ML-r2SCAN gives C49H26 (No. 1) an E(VB) − E(VB−1) of 0.20 eV. ML-r2SCAN predicts that LaO9Rb3Te2 (No. 194) has an E(VB) − E(VB−1) of 0.00 eV. ML-r2SCAN predicts that O5Sb2Sr2 (No. 62) has an E(VB) − E(VB−1) of 0.00 eV. ML-r2SCAN predicts that Ac4K3Li3O24Tl8 (No. 11) has an E(VB) − E(VB−1) of 0.00 eV. ML-r²SCAN+rVV10 predicts that Ca3AsSb (Pmmn) has an E(VB) − E(VB−1) of 0.02 eV. ML-r2SCAN predicts that F4NaTlZn (No. 107) has an E(VB) − E(VB−1) of 0.90 eV. ML-r²SCAN+rVV10 predicts that B18H12N4O4 (No. 2) has an E(VB) − E(VB−1) of 0.10 eV. ML-r²SCAN+rVV10 predicts that In2NaRbTe4 (No. 14) has an E(VB) − E(VB−1) of 0.01 eV.